Output of a DFT surrogate for known or invented materials

ML-r²SCAN predicts that CaRhPdAl5 (Ama2) has a B0 of 91 GPa.
ML-HSE06 + SOC predicts that the interface of Si1−xGex (x = 0.6875) with Si1−xGex (x = 0.65625) (substrate: Si(001)) (remark: this method failed a lab check) has a band offset CBM(Si0.34375Ge0.65625) − CBM(Si0.3125Ge0.6875) of -0.01 eV.